Calculated results with some random noise added

approximate DFT-HSE06 run on monoclinic ZrO₂, zirconium-site germanium complexed with a zirconium vacancy (GeZr–VZr) (remark: the host may rearrange around Ge_Zr–v_Zr(-2); Ge_Zr–v_Zr(-4) may not be converged) finished: transition level above valence band (-2/-4) = 2.22 eV
approximate DFT-HSE06 run on cubic BAs (F-43m), Si on B's site next to Si on B's site finished: transition level above valence band (+1/0) = 1.59 eV
approximate DFT-HSE06 run on hexagonal BN, boron-site magnesium complexed with boron-site silicon (MgB–SiB) (remark: the host may rearrange around Mg_B–Si_B(-1); the host may rearrange around Mg_B–Si_B(-2)) finished: transition level above valence band (-1/-2) = 4.51 eV
approximate DFT-HSE06 run on 4H-SiC, silicon-site magnesium complexed with hydrogen in an interstitial position (Mg_Si–Hᵢ) finished: transition level above valence band (0/-1) = 1.09 eV
approximate DFT-HSE06 run on wurtzite GaN (P6₃mc), gallium-site carbon complexed with gallium-site manganese (CGa–MnGa) finished: transition level above valence band (+3/+2) = 0.82 eV
approximate DFT-HSE06 run on zinc blende GaP (F4̄3m), gallium-site zinc complexed with gallium-site zinc (ZnGa–ZnGa) finished: transition level above valence band (0/-1) = 0.25 eV
approximate DFT-HSE06 run on beta-Ga₂O₃, gallium-site zirconium complexed with hydrogen in an interstitial position (Zr_Ga–Hᵢ) finished: transition level above valence band (+2/0) = 3.92 eV
approximate DFT-HSE06 run on wurtzite AlN, aluminum-site calcium complexed with aluminum-site germanium (CaAl–GeAl) finished: transition level above valence band (+2/+1) = 0.34 eV
approximate DFT-HSE06 run on alpha-quartz SiO₂ (P3₂21), silicon-site tin complexed with silicon-site zirconium (SnSi–ZrSi) finished: transition level above valence band (+1/0) = 0.35 eV
approximate DFT-HSE06 run on cubic Sc₂O₃, oxygen divacancy (VO–VO) finished: transition level above valence band (+3/+2) = 3.03 eV
approximate DFT-HSE06 run on monoclinic HfO2 (P21/c), Mg on Hf's site next to N on O's site finished: transition level above valence band (+2/+1) = 2.42 eV
approximate DFT-HSE06 run on sapphire (Al₂O₃), oxygen-site carbon complexed with aluminum-site magnesium (CO–MgAl) (remark: C_O–Mg_Al(-3) has rearranged away from the named sites) finished: transition level above valence band (-2/-3) = 5.08 eV